Machine-learning estimates for materials that may not exist:

ML-r2SCAN+rVV10 run on Ce(001) on Y2SiO5(−111) (X2 oxyorthosilicate structure) (remark: this method failed a lab check) finished: contact angle (CA) = 88 deg
ML-r2SCAN+rVV10 run on OsO2 (110) with a Ba (110) overlayer (remark: this method failed a lab check) finished: contact angle (CA) = 0 deg
ML-r2SCAN+rVV10 run on SrF2 (110) with a Fe (110) overlayer (remark: this method failed a lab check) finished: contact angle (CA) = 142 deg
ML-r2SCAN+rVV10 run on CaF2 (111) with an AgMg (110) overlayer (remark: this method failed a lab check) finished: contact angle (CA) = 123 deg